Task: estimate the ML-HSE06 hybrid DFT result for an iodine-for-sulfur substitution in MnS (F-43m) (remark: further charges may be stable).
Answer: charge-state transition level (+/0) referenced to the VBM 3.00 eV

Q: What does ML-r2SCAN+rVV10 with HSE06 band edges give for Mg on Er's site in Cs2NaErCl6 (Fm-3m) (remark: further charges may be stable; 4f levels left out)?
A: The charge-state transition level (+/0) referenced to the VBM is 1.22 eV.

Task: estimate the ML-r2SCAN+rVV10 with HSE06 band edges result for antisite platinum on the magnesium sublattice in MgPtS3 (P1) (remark: further charges may be stable).
Answer: charge-state transition level (+/0) referenced to the VBM 0.88 eV

Task: estimate the ML-HSE06 hybrid DFT result for a niobium-for-silver substitution in AgAsTeO6 (P-31c) (remark: further charges may be stable).
Answer: charge-state transition level (+/0) referenced to the VBM 1.90 eV

Task: estimate the ML-HSE06 hybrid DFT result for an indium-for-oxygen substitution in Mg3RuO5 (Pmma) (remark: further charges may be stable).
Answer: charge-state transition level (+/0) referenced to the VBM 1.19 eV

Task: estimate the ML-HSE06 hybrid DFT result for Sn vacancy in Zn2SnSiN4 (Pmn21) (remark: further charges may be stable).
Answer: charge-state transition level (+/0) referenced to the VBM 1.39 eV

Q: What does ML-HSE06 hybrid DFT give for a sulfur-for-phosphorus substitution in Be2SnGeP4 (I-4) (remark: further charges may be stable)?
A: The charge-state transition level (+/0) referenced to the VBM is 1.24 eV.

Q: What does ML-r2SCAN+rVV10 with HSE06 band edges give for C on Bi's site in Bi2Se3 (P21/c) (remark: further charges may be stable)?
A: The charge-state transition level (+/0) referenced to the VBM is 0.61 eV.

Task: estimate the ML-HSE06 hybrid DFT result for an aluminum-for-magnesium substitution in spinel MgY2Se4 (remark: further charges may be stable).
Answer: charge-state transition level (+/0) referenced to the VBM 2.23 eV

Task: estimate the ML-DD-RSH-CAM result for N vacancy in C3H3BrN2 (P21/c) (remark: further charges may be stable).
Answer: charge-state transition level (+/0) referenced to the VBM 2.65 eV

Q: What does ML-DD-RSH-CAM give for F on Te's site in Bi3SbTe6 (R-3m) (remark: further charges may be stable)?
A: The charge-state transition level (+/0) referenced to the VBM is 0.57 eV.

Task: estimate the ML-HSE06 hybrid DFT result for a zirconium-for-aluminum substitution in AlN (P6_3mc) (remark: further charges may be stable).
Answer: charge-state transition level (+/0) referenced to the VBM 4.63 eV

Q: What does ML-DD-RSH-CAM give for antisite iron on the yttrium sublattice in Sr2GdYMg2Fe2O10 (P2_1) (remark: further charges may be stable)?
A: The charge-state transition level (+/0) referenced to the VBM is 0.84 eV.

Q: What does ML-HSE06 hybrid DFT give for a native oxygen interstitial in CaSiO3 (P-1) (remark: further charges may be stable)?
A: The charge-state transition level (+/0) referenced to the VBM is 1.06 eV.

Task: estimate the ML-HSE06 hybrid DFT result for Ga on P's site in GaP (F-43m) (remark: further charges may be stable).
Answer: charge-state transition level (+/0) referenced to the VBM 0.50 eV

Q: What does ML-r2SCAN with HSE06 band edges give for a tin-for-indium substitution in Cu2InAlS4 (I-42m) (remark: further charges may be stable)?
A: The charge-state transition level (+/0) referenced to the VBM is 1.07 eV.

Task: estimate the ML-HSE06 hybrid DFT result for a tin-for-indium substitution in ordered In0.5Al0.5N (Pna2_1) (remark: further charges may be stable).
Answer: charge-state transition level (+/0) referenced to the VBM 2.75 eV

Q: What does ML-r2SCAN with HSE06 band edges give for a cerium vacancy in CeScO2Se (P4mm) (remark: further charges may be stable)?
A: The charge-state transition level (+/0) referenced to the VBM is 0.86 eV.

Task: estimate the ML-DD-RSH-CAM result for a rhodium-for-cadmium substitution in ordered Hg0.5Cd0.5S (Pna2_1) (remark: further charges may be stable).
Answer: charge-state transition level (+/0) referenced to the VBM 1.27 eV

Task: estimate the ML-r2SCAN with HSE06 band edges result for a zirconium-for-lutetium substitution in LuNbO4 (C2/c) (remark: further charges may be stable).
Answer: charge-state transition level (+/0) referenced to the VBM 4.29 eV

Q: What does ML-HSE06 hybrid DFT give for a native fluorine interstitial in HgAu2F8 (P2_1/c) (remark: further charges may be stable)?
A: The charge-state transition level (+/0) referenced to the VBM is 1.03 eV.

Q: What does ML-r2SCAN with HSE06 band edges give for a chlorine-for-oxygen substitution in PbUO4 (Pbcm) (remark: further charges may be stable)?
A: The charge-state transition level (+/0) referenced to the VBM is 1.62 eV.

Q: What does ML-HSE06 hybrid DFT give for an interstitial hydrogen atom in Ba2Ti3Si3HgS10O5 (P-1) (remark: further charges may be stable)?
A: The charge-state transition level (+/0) referenced to the VBM is 1.78 eV.

Q: What does ML-r2SCAN with HSE06 band edges give for an interstitial lithium atom in Ag2HgGeS4 (Pc) (remark: further charges may be stable)?
A: The charge-state transition level (+/0) referenced to the VBM is 1.54 eV.

Q: What does ML-r2SCAN with HSE06 band edges give for a phosphorus-for-oxygen substitution in Ba2BiVO6 (Cmc2_1) (remark: further charges may be stable)?
A: The charge-state transition level (+/0) referenced to the VBM is 1.77 eV.

Q: What does ML-r2SCAN+rVV10 with HSE06 band edges give for a bromine-for-selenium substitution in Mg2P2Se6 (R-3) (remark: further charges may be stable)?
A: The charge-state transition level (+/0) referenced to the VBM is 1.32 eV.

Task: estimate the ML-DD-RSH-CAM result for an aluminum-for-zinc substitution in ZnWO3F2 (Cmcm) (remark: further charges may be stable).
Answer: charge-state transition level (+/0) referenced to the VBM 5.81 eV

Q: What does ML-HSE06 hybrid DFT give for an oxygen vacancy in YOF (P4/nmm) (remark: further charges may be stable)?
A: The charge-state transition level (+/0) referenced to the VBM is 4.72 eV.

Q: What does ML-HSE06 hybrid DFT give for a magnesium-for-indium substitution in InTaO4 (P2/c) (remark: further charges may be stable)?
A: The charge-state transition level (+/0) referenced to the VBM is 0.46 eV.

Q: What does ML-r2SCAN with HSE06 band edges give for a native sulfur interstitial in Sc2AlCrS6 (R3) (remark: further charges may be stable)?
A: The charge-state transition level (+/0) referenced to the VBM is 0.70 eV.

Q: What does ML-r2SCAN with HSE06 band edges give for a sulfur-for-phosphorus substitution in BeSiAsP (Cc) (remark: further charges may be stable)?
A: The charge-state transition level (+/0) referenced to the VBM is 1.58 eV.

Task: estimate the ML-r2SCAN+rVV10 with HSE06 band edges result for a sodium-for-calcium substitution in CaSe (Fm-3m) (remark: further charges may be stable).
Answer: charge-state transition level (+/0) referenced to the VBM 0.01 eV